Estimates for ideal, clean interfaces

the Ce(001)/MgCO3(10−14) (calcite structure) interface was studied in ML-predicted r2SCAN+rVV10 (remark: this method failed a lab check: a work of adhesion's change between two substrates), where its work of separation equals 0.64 J/m².
P4mm PbTiO3(210) on Fm-3m GeTe(110) was studied in ML-predicted r2SCAN+rVV10, where its work of separation equals 0.77 J/m².